Machine-learning estimates, not calculations

Task: estimate the surrogate r²SCAN+rVV10 result for monoclinic La$_{2}$Si$_{2}$O$_{7}$(011) with a cubic Cu$_{3}$TaSe$_{4}$(110) overlayer.
Answer: ideal work of separation 0.9 J m⁻²

Task: estimate the surrogate r²SCAN+rVV10 result for rhombohedral LiPb(10$\bar{1}$1) with a hexagonal WN(0001) overlayer.
Answer: ideal work of separation 3.2 J m⁻²

Q: What does surrogate r²SCAN+rVV10 give for Fm-3m HfC(100) on Fd-3m La2Sn2O7(100) (remark: this method failed a lab check: work of separation)?
A: The ideal work of separation is 1.8 J m⁻².

Q: What does surrogate r²SCAN+rVV10 give for Im-3m Mo(110) on I4/mmm BaO2(001) (remark: this method failed a lab check: work of separation)?
A: The ideal work of separation is 4.6 J m⁻².

Task: estimate the surrogate r²SCAN+rVV10 result for Fm-3m Li2Te(110) on Pnma YScO3(100).
Answer: ideal work of separation 0.9 J m⁻²

Q: What does surrogate r²SCAN+rVV10 give for cubic V(100) with an orthorhombic ZrSi$_{2}$(010) overlayer?
A: The ideal work of separation is 4.8 J m⁻².

Q: What does surrogate r²SCAN+rVV10 give for cubic Co$_{2}$FeAl(111) with a cubic Na(111) overlayer?
A: The ideal work of separation is 1.6 J m⁻².

Task: estimate the surrogate r²SCAN+rVV10 result for Fm-3m ThN(100) on P63/mmc Ho(0001).
Answer: ideal work of separation 2.3 J m⁻²

Q: What does surrogate r²SCAN+rVV10 give for rhombohedral SbI$_{3}$(0001) with a tetragonal V$_{3}$S(110) overlayer (remark: this method failed a lab check: work of separation)?
A: The ideal work of separation is 0.9 J m⁻².

Task: estimate the surrogate r²SCAN+rVV10 result for tetragonal NbBO$_{4}$(100) with a monoclinic Co$_{2}$Al$_{9}$(101) overlayer (remark: this method failed a lab check: work of separation).
Answer: ideal work of separation 1.8 J m⁻²

Task: estimate the surrogate r²SCAN+rVV10 result for P6/mmm TaB2(0001) on Fm-3m LaMg3(111).
Answer: ideal work of separation 3.8 J m⁻²

Q: What does surrogate r²SCAN+rVV10 give for hexagonal TiB$_{2}$(10$\bar{1}$2) with a tetragonal NbPd$_{3}$(001) overlayer?
A: The ideal work of separation is 4.5 J m⁻².